crystal; space group; case; method; remark; result
Ti(SO4)2; R3; -; ML-r2SCAN meta-GGA; without LO-TO splitting; highest Γ-point phonon frequency 1349 cm^-1
Ag₂CuN₄O₁₂; P1̄; -; ML-r2SCAN meta-GGA; -; B0 23.7 GPa
Si3SeAs2; P-3m1; (10-12) surface; ML-r2SCAN+rVV10; -; workfunction 4.81 eV
KBa4Bi3O; I4/mcm; -; ML-HSE06 hybrid DFT; -; estimated E_gap 1.34 eV
amorphous Hf57La28Sr15 oxide; -; -; ML-r2SCAN+rVV10; a learned potential made the glass; volumetric mass density 7.63 g/cm3
a-Ge₀.₃₆As₀.₀₉Te₀.₅₅; -; -; ML-r2SCAN+rVV10; a learned potential made the glass; ΔEf 0.07 eV per atom
C₆H₁₁NO (111̄); C2/c; from the bulk band edges; ML-r2SCAN meta-GGA; -; IP 5.66 eV
Ir₂Ta₅Ti; P4̄m2; -; ML-r2SCAN meta-GGA; -; shear elastic modulus 125 GPa
Ce₆P₁₇Pd₉Pb₃ (100); P4/nbm; -; ML-r2SCAN meta-GGA; -; workfunction 4.23 eV
Na4LiGaH4NF9; P42/mbc; -; ML-r2SCAN and r2SCAN+rVV10; -; static dielectric constant ε0 6.03
Zn₂Al₃Ta₁₆Hf₆; P6₃/mmc; -; ML-r2SCAN meta-GGA; without LO-TO splitting; highest Γ-point phonon frequency 300 cm^-1
CaSnO3/LaScO3 on YInO3(001); -; -; an ML model of a dielectric-dependent hybrid with spin–orbit coupling; this method failed a lab check; electron barrier from CaSnO₃ into LaScO₃ 2.26 eV
PbCu₅Sc₁₂ (010); Immm; -; ML-RPBE; -; ΔE_H (RPBE) -1.00 eV
Rb₃POS₃; Cmc2₁; -; ML-r2SCAN meta-GGA; -; electronic dielectric constant 3.04
La₂Sr₂O₅/GaN; -; -; ML-r2SCAN with hybrid band edges; "a learned potential made the glass; this method failed a lab check"; electron tunneling barrier 1.35 eV
FeMn₃Ru₄ (110); Im3̄m; -; ML-r2SCAN meta-GGA; -; specific surface energy 2.52 J/m2